Output of a DFT surrogate for known or invented materials

When AgCoO$_{2}$ (R$\bar{3}$m) (at 300 K) is calculated with ML-r2SCAN+U, the lattice thermal conductivity at a grain size of 100 nm is 41.5 W m-1 K-1. When Bi$_{3}$TbO$_{6}$ (Pbcn) (at 300 K) is calculated with ML-r²SCAN, the lattice thermal conductivity at a grain size of 100 nm is 1.52 W m-1 K-1. We ran ML-r²SCAN on CsCl2F (R3m) (at 300 K) and found that its lattice thermal conductivity at a grain size of 100 nm is 0.85 W m-1 K-1. We ran ML-r2SCAN+rVV10 on SnSrOTe (Pnma) (at 300 K) and found that its lattice thermal conductivity at a grain size of 100 nm is 1.01 W m-1 K-1. We ran ML-r2SCAN+U on SnZr$_{2}$O$_{5}$ (P2$_{1}$/m) (at 300 K) and found that its lattice thermal conductivity at a grain size of 100 nm is 2.71 W m-1 K-1. We ran ML-r2SCAN+rVV10 on Mg$_{2}$Se$_{3}$ (Cmc2$_{1}$) (at 300 K) and found that its lattice thermal conductivity at a grain size of 100 nm is 2.22 W m-1 K-1. When CuNiBaO$_{3}$ (C2/m) (at 300 K) is calculated with ML-r²SCAN, the lattice thermal conductivity at a grain size of 100 nm is 3.31 W m-1 K-1. When PtCuMgO$_{4}$ (Imma) (at 300 K) is calculated with ML-r²SCAN, the lattice thermal conductivity at a grain size of 100 nm is 12.2 W m-1 K-1. When VP$_{4}$O$_{12}$ (Pbcn) (at 300 K) is calculated with ML-r2SCAN+U, the lattice thermal conductivity at a grain size of 100 nm is 2.14 W m-1 K-1. We ran ML-r2SCAN+U on Zn$_{2}$Te$_{3}$S$_{8}$ (C2/m) (at 300 K) and found that its lattice thermal conductivity at a grain size of 100 nm is 0.96 W m-1 K-1. We ran ML-r2SCAN+rVV10 on CaBa$_{2}$B$_{2}$S$_{6}$ (C2/m) (at 300 K) and found that its lattice thermal conductivity at a grain size of 100 nm is 1.09 W m-1 K-1. We ran ML-r2SCAN+rVV10 on CdSrBaAsP (Cmc2$_{1}$) (at 300 K) and found that its lattice thermal conductivity at a grain size of 100 nm is 1.50 W m-1 K-1. When In$_{2}$NaMgTe$_{2}$Se$_{2}$ (C2) (at 300 K) is calculated with ML-r2SCAN+rVV10, the lattice thermal conductivity at a grain size of 100 nm is 0.69 W m-1 K-1. We ran ML-r2SCAN+U on WMn$_{2}$O$_{5}$ (P1) (at 300 K) and found that its lattice thermal conductivity at a grain size of 100 nm is 2.08 W m-1 K-1. We ran ML-r2SCAN+U on Ir$_{3}$Co$_{4}$Fe$_{4}$CrO$_{16}$ (Amm2) (at 300 K) and found that its lattice thermal conductivity at a grain size of 100 nm is 7.3 W m-1 K-1. We ran ML-r²SCAN on Ta$_{7}$Ca$_{4}$BSe$_{16}$ (P2$_{1}$/m) (at 300 K) and found that its lattice thermal conductivity at a grain size of 100 nm is 1.71 W m-1 K-1.